Calculated results with some random noise added

* ferroelectric orthorhombic HfO2, strontium atom occupying a hafnium lattice site adjacent to a magnesium atom occupying a hafnium lattice site: approximate HSE06 (remark: the host may rearrange around Mg_Hf–Sr_Hf(0); the host may rearrange around Mg_Hf(0)) binding energy (positive if they attract) (Mg_Hf(0) + Sr_Hf(0) → Mg_Hf–Sr_Hf(0)) 1.45 eV